monoclinic Sr6MoSb2As [P21/c] by ML-r²SCAN+rVV10 => elastic constant (C44) 19.9 GPa